A fitted model's guesses for materials that may not exist.

* orthorhombic ScMn2CP (Cmcm, #63): ML-r2SCAN ΔH_f -0.65 eV per atom
* orthorhombic TiF4 (Fdd2, #43), F self-interstitial: ML-DD-RSH-CAM (remark: further charges may be stable) trap level E_t − E_v (0/-) 5.30 eV
* tetragonal SmZn2Ti2 (I4/mmm, #139), (112) surface plane: ML-r2SCAN WF 3.75 eV
* monoclinic Mg2CdZnTe4 (Cm, #8): ML-r2SCAN electronic part of the relative permittivity at the r²SCAN level 6.09
* orthorhombic ZrWRu (Imma, #74): ML-r2SCAN shear modulus G 69 GPa
* orthorhombic CuRhSiS4 (Imma, #74), Cu vacancy: ML-DD-RSH-CAM (remark: further charges may be stable) trap level E_t − E_v (0/-) 0.02 eV
* Mo(110) on TiSi(110) (FeB structure): ML-r2SCAN+rVV10 (remark: this method failed a lab check) work of separation 3.95 J/m²
* interface of β-(In0.125Ga0.875)2O3 with β-Al0.25In0.5Ga1.25O3 on β-Ga2O3(−201): an ML model of a dielectric-dependent hybrid+SOC (remark: this method failed a lab check) valence-band edge of β-In0.25Ga1.75O3 above that of β-Al0.25In0.5Ga1.25O3 -0.24 eV